Properties predicted by machine learning for known or invented materials:

[ML-r2SCAN+rVV10] MnTe(112̄0) (P6₃/mmc) on a Gd₃NbO₇(010) (Cmcm) substrate (remark: this method failed a lab check): work of interfacial separation = 0.8 J/m²
[ML-r2SCAN+rVV10] La(111) on NaTaO3(001) (orthorhombic perovskite structure) (remark: this method failed a lab check): work of separation (WoS) = 1.8 J/m²
[ML-r2SCAN+rVV10 with HSE06 band edges] CaO₂(001) (I4/mmm)/MgH₂(100) (P4₂/mnm) heterojunction, fit 3: valence band offset ΔEv (positive if lower in MgH₂) = 0.4 eV
[ML-r2SCAN+rVV10] glassy TaNbZrBOxNy (Ta:Nb:Zr:B = 39:32:22:7, O:N = 70:30) (remark: a learned potential made the glass): ΔEf = -2.5 eV atom⁻¹